# A fitted model's guesses

[ML-r²SCAN+rVV10] amorphous Si61C30H9 at 2.205 g/cm³ (remark: a learned potential made the glass; the potential biases the coordination): average CN = 3.8
[ML-r²SCAN] O7 P1 Sb1 Zn2 (R3, no. 146): maximum longitudinal piezoelectric stress coefficient = 1.43 C/m²